Machine-learning estimates, not calculations

film of ZnF2(101) [P42/mnm] on PbSe(110) [Fm-3m]
functional: ML-estimated r2SCAN+rVV10
W_sep: 0.5 J m⁻²

Fm-3m Li3Sb(110) on F-43m GaP(110)
functional: ML-estimated r2SCAN+rVV10
W_sep: 0.9 J m⁻²

film of Hf3AlN(001) [Cmcm] on NbIr3(111) [Pm-3m]
functional: ML-estimated r2SCAN+rVV10
W_sep: 4.5 J m⁻²

film of Ti3O(0001) [P-31c] on HfB12(111) [Fm-3m]
functional: ML-estimated r2SCAN+rVV10
W_sep: 8.7 J m⁻²

film of Li2O(111) [Fm-3m] on CoCr2O4(110) [Fd-3m]
functional: ML-estimated r2SCAN+rVV10
W_sep: 1.1 J m⁻²

film of Cu3Al(001) [Pmmn] on MgSiAs2(110) [I-42d]
functional: ML-estimated r2SCAN+rVV10
remark: this method failed a lab check: work of separation
W_sep: 1.6 J m⁻²

LaAlO3(11−20)–Sr(111) interface
functional: ML-estimated r2SCAN+rVV10
remark: this method failed a lab check: a work of adhesion's change between two substrates
W_sep: 0.9 J m⁻²

film of WN(0001) [P-6m2] on CdBr2(0001) [P63mc] [4H polytype]
functional: ML-estimated r2SCAN+rVV10
remark: this method failed a lab check: work of separation
W_sep: 0.4 J m⁻²

P-3m1 SrMg2Sb2(0001) on R-3m RbLaO2(10-14)
functional: ML-estimated r2SCAN+rVV10
W_sep: 0.9 J m⁻²

film of V3S(110) [I-42m] on Nb2B3(010) [Cmcm]
functional: ML-estimated r2SCAN+rVV10
W_sep: 4.8 J m⁻²

film of RuO2(110) [P42/mnm] on Fe(110) [Im-3m]
functional: ML-estimated r2SCAN+rVV10
W_sep: 3.3 J m⁻²

film of Pa(110) [I4/mmm] on Cr5B3(001) [I4/mcm]
functional: ML-estimated r2SCAN+rVV10
W_sep: 5.1 J m⁻²

film of V3B2(201) [P4/mbm] on Ti3InN(110) [Pm-3m]
functional: ML-estimated r2SCAN+rVV10
W_sep: 4.7 J m⁻²

film of Mo3Ga(111) [Pm-3n] on TmAu(100) [Pm-3m]
functional: ML-estimated r2SCAN+rVV10
W_sep: 3.5 J m⁻²

P-3m1 NiTe2(0001) on P21/m TaS3(10-2)
functional: ML-estimated r2SCAN+rVV10
W_sep: 0.2 J m⁻²

film of ZrSi(001) [Cmcm] on LiCoO2(0001) [R-3m]
functional: ML-estimated r2SCAN+rVV10
remark: this method failed a lab check: work of separation
W_sep: 1 J m⁻²

film of ZrH2(101) [I4/mmm] on ThRh3(100) [Pm-3m]
functional: ML-estimated r2SCAN+rVV10
W_sep: 4.1 J m⁻²

Fd-3m HfMo2(100) on I4/mmm Y2BiO2(001)
functional: ML-estimated r2SCAN+rVV10
W_sep: 3.5 J m⁻²

film of B6As(01-12) [R-3m] on CaF2(110) [Fm-3m]
functional: ML-estimated r2SCAN+rVV10
W_sep: 1.2 J m⁻²

film of Ca(110) [Fm-3m] on ZrTe(10-10) [P-6m2]
functional: ML-estimated r2SCAN+rVV10
W_sep: 1.3 J m⁻²

Mo-terminated SrMoO3(001)–Re(0001) interface
functional: ML-estimated r2SCAN+rVV10
remark: this method has passed no lab check, and failed one on pairs that react
W_sep: 2.8 J m⁻²

film of CaZn2As2(10-11) [P-3m1] on La2O2S(01-11) [P-3m1]
functional: ML-estimated r2SCAN+rVV10
W_sep: 1.2 J m⁻²

film of Mo2B(001) [I4/mcm] on Ca3WO6(010) [P21/c]
functional: ML-estimated r2SCAN+rVV10
remark: this method failed a lab check: work of separation
W_sep: 2.1 J m⁻²

R3m MoS2(0001) on R3m Sb2TeSe2(0001)
functional: ML-estimated r2SCAN+rVV10
W_sep: 0.3 J m⁻²

film of In6WO12(0001) [R-3] on SrCaGe(001) [Pnma]
functional: ML-estimated r2SCAN+rVV10
W_sep: 1.5 J m⁻²

film of IrO2(110) [P42/mnm] on Cu2CdGeTe4(001) [I-42m]
functional: ML-estimated r2SCAN+rVV10
remark: this method failed a lab check: work of separation
W_sep: 1.1 J m⁻²

film of La(110) [Fm-3m] on ScSe(100) [Fm-3m]
functional: ML-estimated r2SCAN+rVV10
W_sep: 1.3 J m⁻²

film of GaF3(10-14) [R-3c] on Na2PtO2(001) [Immm]
functional: ML-estimated r2SCAN+rVV10
W_sep: 1 J m⁻²

R-3m As(0001) on R-3m YOF(0001)
functional: ML-estimated r2SCAN+rVV10
remark: this method failed a lab check: work of separation
W_sep: 0.4 J m⁻²

film of Bi(0001) [R-3m] on Ga(100) [Cmce]
functional: ML-estimated r2SCAN+rVV10
W_sep: 0.6 J m⁻²

film of Pt2Si3(10-10) [P63/mmc] on PbZrO3(100) [Pbam]
functional: ML-estimated r2SCAN+rVV10
remark: this method failed a lab check: work of separation
W_sep: 1.2 J m⁻²

film of Ag2BaSnSe4(001) [I222] on Ta3N5(001) [Cmcm]
functional: ML-estimated r2SCAN+rVV10
W_sep: 0.8 J m⁻²